Estimated by a model fitted to DFT

{"formula": "Fm-3m Mg2Ge(110) on P4/nmm AcOBr(001)", "xc": "surrogate r2SCAN+rVV10", "ideal work of separation [J m⁻²]": 0.29}
{"formula": "ScSi (001) [Cmcm] on Ca3BN3 (110) [P4/mmm]", "xc": "surrogate r2SCAN+rVV10", "remark": "this method failed a lab check: work of separation", "ideal work of separation [J m⁻²]": 1.4}
{"formula": "P63/mmc Zn(0001) on P42/mnm SnO2(100)", "xc": "surrogate r2SCAN+rVV10", "remark": "this method failed a lab check: work of separation", "ideal work of separation [J m⁻²]": 0.89}
{"formula": "Ta(110) on Mo2N(101) (anti-anatase structure)", "xc": "surrogate r2SCAN+rVV10", "remark": "this method has passed no lab check, and failed one on pairs that react", "ideal work of separation [J m⁻²]": 4.94}